Estimates for ideal, clean interfaces

{"compound": "tetragonal zirconium trialuminide (001) covered by hexagonal Zr₅Si₃ (101̄0)", "method": "ML-predicted r2SCAN+rVV10", "work of separation [J/m^2]": 3.4}
{"compound": "titanium disilicide (001) [Cmcm] covered by hexagonal strontium (101̄1)", "method": "ML-predicted r2SCAN+rVV10", "work of separation [J/m^2]": 1.53}
{"compound": "cubic scandium monoselenide (100) covered by tetragonal Zr₂Ni (101)", "method": "ML-predicted r2SCAN+rVV10", "work of separation [J/m^2]": 1.58}
{"compound": "tetragonal dizirconium silicide (101) covered by orthorhombic Ru₄Si₃ (001)", "method": "ML-predicted r2SCAN+rVV10", "work of separation [J/m^2]": 4.11}
{"compound": "tetragonal Cu₂HgSiTe₄ (001) covered by tetragonal Cu₂CdSiTe₄ (001)", "method": "ML-predicted r2SCAN+rVV10", "work of separation [J/m^2]": 0.57}
{"compound": "Fm-3m Ag(100) on Fd-3m YIr2(111)", "method": "ML-predicted r2SCAN+rVV10", "work of separation [J/m^2]": 2.47}
{"compound": "F-43m YNiBi(100) on Fm-3m LuN(100)", "method": "ML-predicted r2SCAN+rVV10", "work of separation [J/m^2]": 1.25}
{"compound": "Fm-3m Cu(100) on P-3m1 SnS2(0001)", "method": "ML-predicted r2SCAN+rVV10", "remark": "this method failed a lab check: work of separation", "work of separation [J/m^2]": 1.39}
{"compound": "matlockite-type lead fluorobromide (001) covered by β-W (110)", "method": "ML-predicted r2SCAN+rVV10", "remark": "this method failed a lab check: work of separation", "work of separation [J/m^2]": 0.89}
{"compound": "titanium dioxide (110) (brookite structure)/antimony (0001) interface", "method": "ML-predicted r2SCAN+rVV10", "remark": "this method failed a lab check: a work of adhesion's change between two substrates", "work of separation [J/m^2]": 0.34}
{"compound": "cubic Cu₃Au (110) covered by antifluorite diiridium phosphide (110)", "method": "ML-predicted r2SCAN+rVV10", "work of separation [J/m^2]": 3.51}
{"compound": "orthorhombic calcium zirconate (010) covered by tetragonal barium titanate (100)", "method": "ML-predicted r2SCAN+rVV10", "work of separation [J/m^2]": 2.94}